Formula & Theory & Remark & Mass density [g/cm^3] \\
\hline
non-crystalline Ti$_{12}$Ta$_{8.3}$Nb$_{7.4}$Zr$_{3.1}$O$_{69.3}$ & ML-r2SCAN+rVV10 & a learned potential made the glass & 5.4 \\
amorphous Hf81Sr14Al5 oxynitride with 7% N & ML-r2SCAN+rVV10 & a learned potential made the glass & 8.5 \\
amorphous Mg11Te89 & ML-r2SCAN+rVV10 & a learned potential made the glass & 5.5 \\
amorphous Ti64Al15Zr14Ge7 oxide & ML-r2SCAN+rVV10 & a learned potential made the glass & 4.1 \\
amorphous In75As25 oxide & ML-r2SCAN+rVV10 & a learned potential made the glass & 6.3 \\
amorphous As60Sn40 oxide & ML-r2SCAN+rVV10 & a learned potential made the glass & 5.0 \\
amorphous aluminum-indium-silver (58 at.% Al, 27 at.% In and 15 at.% Ag) & ML-r2SCAN+rVV10 & a learned potential made the glass & 5.3 \\
non-crystalline Ta$_{17.1}$Hf$_{8.8}$Zr$_{4.6}$O$_{69.5}$ & ML-r2SCAN+rVV10 & a learned potential made the glass & 7.9 \\